As$_{2}$Se$_{3}$ (arsenic selenide) [P2$_{1}$/c, No. 14], Ga-on-As substitution ($\mathrm{Ga_{As}}$); ML-r2SCAN+rVV10 with HSE06 band edges (remark: further charges may be stable); trap level E$_{t}$ − E$_{v}$ (+/0) 0.12 eV
intermetallic NaZr$_{2}$Ta$_{4}$Bi$_{2}$ [Pmmm, No. 47]; ML-DFT (r2SCAN); E$_{form}$ -0.09 eV atom⁻¹
Ag2CuAsO4 [P1], Mg on Ag's site; an ML model of the study of a defect (r2SCAN, against HSE06's band edges) (remark: further charges may be stable); E$_{form}$ (mid-gap Fermi level, growth conditions favoring the defect) 1.03 eV
amorphous Mg82Zr18 oxynitride with 18% N; ML-r2SCAN+rVV10 (remark: a learned potential made the glass); energy of formation from the elements -2.64 eV atom⁻¹
yttrium hafnium tin oxide Y$_{16}$Hf$_{15}$SnO$_{56}$ [R-3m, No. 166]; ML-DFT (r2SCAN); predicted electronic band gap 3.74 eV
ordered In$_{0.5}$Al$_{0.5}$P [P-4m2, No. 115], P antisite on the In site ($\mathrm{P_{In}}$); ML-hybrid DFT (HSE06) (remark: further charges may be stable); trap level E$_{t}$ − E$_{v}$ (+/0) 1.31 eV
SiSe$_{2}$ (silicon diselenide) [P2$_{1}$/c, No. 14], C-on-Si substitution ($\mathrm{C_{Si}}$); ML-r2SCAN+rVV10 with HSE06 band edges (remark: further charges may be stable); trap level E$_{t}$ − E$_{v}$ (0/−) 2.30 eV
TaAl15C8 [P3m1]; ML-DFT (r2SCAN); E$_{form}$ -0.09 eV atom⁻¹